ML estimates for materials that may not exist (not calculations):

| formula | space group | method | estimated least direct gap with spin-orbit coupling [eV] |
|---|---|---|---|
| tetragonal MgZnGe₂As₄ | I4̄ | ML-HSE06 | 1.2 |
| cubic Ba₃BiI₃ | Pm3̄m | ML-HSE06 | 0.9 |
| monoclinic TiOCl₂ | C2 | ML-HSE06 | 3.6 |
| orthorhombic Ba₂Lu₆Zr₂Se₄S₁₁ | Immm | ML-r²SCAN+rVV10 | 1.3 |
| rhombohedral AuFeO₂ | R3̄m | ML-r²SCAN | 0.7 |
| monoclinic Sr₃Sb₂Se₇ | C2/c | ML-r²SCAN+rVV10 | 1.5 |
| Ca3GeO | Pm-3m | ML-HSE06 | 0.3 |
| hexagonal Ca₃Ag₃NP₂ | P6̄2m | ML-HSE06 | 0.4 |
| Cs3Y3HfSe8 | R-3m | ML-HSE06 | 2.2 |
| C14H20Br2O2 | P21/c | ML-GW (G₀W₀@r²SCAN) | 6.2 |
| rhombohedral SiGe₃S₈ | R3 | ML-r²SCAN+rVV10 | 2.4 |
| K2TeCl6 | Fm-3m | ML-r²SCAN+rVV10 | 2.8 |
| orthorhombic Rb₄AgBr₃ | Cmmm | ML-r²SCAN+rVV10 | 2.6 |
| trigonal RbPbBiCl₆ | P3̄1c | ML-HSE06 | 3.6 |
| orthorhombic Cs₂Te₅ | Cmcm | ML-HSE06 | 1.0 |
| orthorhombic LaSiAsPH | Pca2₁ | ML-r²SCAN | 0.8 |
| monoclinic C₁₅H₁₄Ta₂O₅Cr | P2₁ | ML-r²SCAN+rVV10 | 2.9 |
| orthorhombic Ga₂O₂Se | Imm2 | ML-HSE06 | 2.5 |
| trigonal Mg₂Ga₂SiBi₂O₁₂ | P312 | ML-HSE06 | 2.5 |
| monoclinic Zr₂TiS₆ | C2/m | ML-HSE06 | 1.2 |
| triclinic CsCaTe₂ | P1̄ | ML-r²SCAN+rVV10 | 1.4 |
| tetragonal ScGaS₂ | P4̄ | ML-r²SCAN+rVV10 | 1.3 |
| triclinic VFeSnO₆ | P1 | ML-HSE06 | 2.7 |
| tetragonal RbNaSnBr₄ | I4mm | ML-HSE06 | 1.5 |